Predictions of a model fitted to DFT (not first-principles results):

1. Cr3Ni3Pd (space group Cmmm): ML-r²SCAN room-temperature resistivity 38.0 μΩ cm
2. Cu with Mn in solid solution (450 K): ML-r²SCAN Gibbs energy of GB segregation -0.24 eV
3. Ba8PtGe15S40 (space group Cm, #8): ML-r²SCAN electronic contribution to the dielectric constant from r2SCAN 5.16
4. Sc4Ti2C5 (scandium titanium carbide) (space group C2/m, #12): ML-r²SCAN K_0 147 GPa
5. CsK7V8O24 (cesium potassium vanadium oxide) (space group P3121, #152): ML-r²SCAN high-frequency dielectric constant ε_∞ 2.96
6. a-SiO2/a-HfO2 interface with Al–Ga oxide interlayer (cation ratio 50:50): ML-r²SCAN (remark: a learned potential made the glass; this method failed a lab check; the HfO2 is largely crystalline) threshold voltage shift 0.166 V
7. Sn2CdF8 (tin cadmium fluoride) (space group C2/m, #12): ML-r2SCAN+U valence-band hole effective mass 2.60 m0
8. LiRu3Pt4 intermetallic (space group P63/mmc, #194): ML-PBEsol with spin–orbit coupling room-temperature resistivity 22.6 μΩ cm
9. NaBiInNbO6 (space group R3, #146): ML-r2SCAN+U, with HSE06's ε∞ low-frequency dielectric constant 30.5
10. Cr(110) on La-ended La2SiO5(010) (X1 oxyorthosilicate structure): ML-r2SCAN+rVV10 (remark: this method failed a lab check) interfacial work of separation 1.43 J/m2
11. ZrSeO4 (space group Pnma): ML-r²SCAN shear modulus G 35.7 GPa
12. NaLaSe4 (space group P4/nbm), at 300 K: ML-r2SCAN+rVV10 k_L (no isotope scattering) 1.66 W/(m·K)
13. a-Zn0.73Al0.14Sn0.13O1.2: ML-r2SCAN+rVV10 (remark: a learned potential made the glass) density ρ 5.42 g cm⁻³
14. BaPtTaO6 (space group P312): ML-PBEsol+U (remark: without LO-TO splitting) highest phonon wavenumber at q = 0 (without LO–TO splitting) 710 cm⁻¹
15. Ce2TeS2 (space group P-3m1, #164): ML-r2SCAN+rVV10 (remark: without LO-TO splitting) highest phonon wavenumber at q = 0 (without LO–TO splitting) 256 cm⁻¹
16. K2O(111) [Fm-3m] grown on LaOF(100) [P4/nmm], fit 2: ML-r2SCAN+rVV10 (remark: this method failed a lab check) interfacial work of separation 0.83 J/m2
17. amorphous aluminum silicon oxynitride (Si/(Al+Si) = 0.31, N/(N+O) = 0.12): an ML model of a learned potential density ρ 2.78 g cm⁻³
18. LaN(100) [Fm-3m] grown on Sr2Sn(001) [Pnma]: ML-r2SCAN+rVV10 (remark: this method failed a lab check) interfacial work of separation 0.76 J/m2
19. BP(001)/ZrSi2 interface: ML-r²SCAN specific interfacial energy 0.82 J/m2
20. AlNiZn intermetallic (space group Pmmn, #59): ML-r²SCAN shear modulus G 61 GPa
21. WO3(001) [P4/nmm] covered by Tm(10-10) [P63/mmc]: ML-r2SCAN+rVV10 with HSE06 band edges (remark: this method failed a lab check; 4f levels left out) electron injection barrier -0.99 eV
22. LiLaInNbN4 (space group I-4, #82): ML-HSE06 estimated E_gap 3.20 eV
23. amorphous Fe30Ga31Hf29La10 oxide: ML-r2SCAN+rVV10 (remark: a learned potential made the glass) density ρ 6.72 g cm⁻³
24. bilayer Ta2MoS6: ML-r2SCAN+rVV10 (remark: this method failed a lab check) work of adhesion 0.368 J/m2